Estimates from a network trained on simulations (not calculations)

Within ML-DFT-r2SCAN, Mn10AlGaIr6Ru6 (#10) is found to have an elastic constant C66 of 125.1 GPa. Within ML-DFT-r2SCAN, Mn6Mg2CN (P-4m2) is found to have an elastic constant C66 of 67.9 GPa. Within ML-DFT-r2SCAN, Ti16GeBi18AsRu (#6) is found to have an elastic constant C66 of 47.1 GPa. TaIr4Al5 (#123) was studied in ML-DFT-r2SCAN, where its elastic constant C66 equals 126.3 GPa. Within ML-DFT-r2SCAN, V4Rh5In (#123) is found to have an elastic constant C66 of 62.1 GPa. LuSiP2Pt3 (I4/mmm) was studied in ML-DFT-r2SCAN, where its elastic constant C66 equals 41.0 GPa. Within ML-DFT-r2SCAN, Zn2Co2Sn (#15) is found to have an elastic constant C66 of 54.1 GPa. Sr4SnAs (#123) was studied in ML-DFT-r2SCAN, where its elastic constant C66 equals 24.4 GPa. Within ML-DFT-r2SCAN, Sr2Zn4TiSi3 (P-4m2) is found to have an elastic constant C66 of 47.8 GPa. Within ML-r2SCAN+rVV10, C11H9IN2O2 (#2) is found to have an elastic constant C66 of 6.3 GPa. CuAl2O4 (#91) was studied in ML-r2SCAN+U, where its elastic constant C66 equals 70.2 GPa. Within ML-DFT-r2SCAN, AgCuSb2S4 (#121) is found to have an elastic constant C66 of 19.0 GPa. Y4PdRu3 (#47) was studied in ML-DFT-r2SCAN, where its elastic constant C66 equals 41.3 GPa. Within ML-DFT-r2SCAN, Cs2Zn3O4 (#15) is found to have an elastic constant C66 of 26.4 GPa. Within ML-DFT-r2SCAN, Ti2O2F (#139) is found to have an elastic constant C66 of 98.9 GPa. Ca2TbNbO6 (#36) was studied in ML-DFT-r2SCAN, where its elastic constant C66 equals 32.5 GPa.